Estimated by a model fitted to DFT

| compound | case | method | remark | charge-state transition level (0/+1) referenced to the VBM [eV] |
|---|---|---|---|---|
| cubic diamond (C) | defect pair of Au on a lattice site and a vanadium interstitial defect | estimated HSE | shallow levels aren't counted | 1.78 |